According to ML-DFT (r2SCAN), the (Hf_Zr + Zr_Hf) defect complex in ordered Hf$_{0.5}$Zr$_{0.5}$O$_2$ (P$\bar{1}$) (charge: 0) has a formation energy of a close antisite pair of 0.02 eV.
At the ML-DFT (r2SCAN) level, the (Zn_Ni + Ni_Zn) defect complex in Ni$_5$Zn$_2$ (Cccm) (charge: 0) shows a formation energy of a close antisite pair of 0.05 eV.
According to ML-DFT (r2SCAN), the (F_S + S_F) defect complex in BiSF (P4/nmm) (charge: 0) has a formation energy of a close antisite pair of 1.50 eV.
According to ML-DFT (r2SCAN), the (Ga_Ti + Ti_Ga) defect complex in Ti$_3$Ga$_2$ (P4/mbm) (charge: 0) has a formation energy of a close antisite pair of 2.21 eV.
According to ML-DFT (r2SCAN), the (Mo_Rh + Rh_Mo) defect complex in MoRh$_7$ (P$\bar{6}$m2) (charge: 0) has a formation energy of a close antisite pair of 0.30 eV.
According to ML-DFT (r2SCAN), the (Si_Ba + Ba_Si) defect complex in Ba$_4$AlSi$_3$ (Pmm2) (charge: 0) has a formation energy of a close antisite pair of 3.62 eV.
At the ML-DFT (r2SCAN) level, the (F_Se + Se_F) defect complex in LaSeF (lanthanum fluoride selenide) (P4/nmm) (charge: 0) shows a formation energy of a close antisite pair of 2.59 eV.
According to ML-r2SCAN+rVV10, Fr and Sn on each other's sites in FrSn2Cl5 (I4/mcm) (charge: 0) has a formation energy of a close antisite pair of 0.48 eV.
At the ML-DFT (r2SCAN) level, Mo and C on each other's sites in CMo (Cmmm) (charge: 0) shows a formation energy of a close antisite pair of 9.37 eV.
According to ML-DFT (r2SCAN), the (Yb_In + In_Yb) defect complex in Yb$_2$InGe$_2$ (P4/mbm) (charge: 0) has a formation energy of a close antisite pair of 1.69 eV.
According to ML-DFT (r2SCAN), the (Ac_Sn + Sn_Ac) defect complex in Ac$_2$SnO (Cmcm) (charge: 0) has a formation energy of a close antisite pair of 4.98 eV.
According to ML-DFT (r2SCAN), Ti and Pt on each other's sites in Ti2Pt (Fd-3m) (charge: 0) has a formation energy of a close antisite pair of 2.03 eV.
At the ML-DFT (r2SCAN) level, Ru and Ge on each other's sites in NiRu2Ge2 (I4/mmm) (charge: 0) shows a formation energy of a close antisite pair of 2.12 eV.
At the ML-DFT (r2SCAN) level, the (Si_S + S_Si) defect complex in Ac$_3$SiS$_2$ (Pmma) (charge: 0) shows a formation energy of a close antisite pair of 1.45 eV.
According to ML-DFT (r2SCAN), the (Pt_Zr + Zr_Pt) defect complex in Zr$_8$Pd$_3$Pt$_3$ (P2$_1$/m) (charge: 0) has a formation energy of a close antisite pair of 1.64 eV.
According to ML-DFT (r2SCAN), the (Pb_Ba + Ba_Pb) defect complex in BaRhPb (C2/m) (charge: 0) has a formation energy of a close antisite pair of 1.81 eV.